Machine-learning estimates for materials that may not exist.

Q: What does ML-r2SCAN give for K2LiCrH6 (Fm-3m, #225)?
A: The splitting between the top valence band and the next same-spin band is 0.000 eV.

Q: What does ML-r2SCAN give for MgSc6Ga12Co2Ag (Amm2, #38)?
A: The degree of transport spin polarisation is 3 %.

Q: What does ML-HSE06 give for SnHgPbBrClO2 (C2/m, #12)?
A: The estimated minimum direct band gap is 2.74 eV.

Q: What does ML-r2SCAN give for Y3Sb6S4ClO9 (C2/c, #15) (at T = 300 K)?
A: The lattice thermal conductivity κ_l in the c direction is 0.93 W/m-K.